Machine-learning estimates for known or invented materials (not simulated directly):

Calculations on AsFe(PO4)(OH) in No. 2 (T/K = 300) with ML-r2SCAN+U yield a median mean free path Λ of thermal energy carriers of 28.8 nm.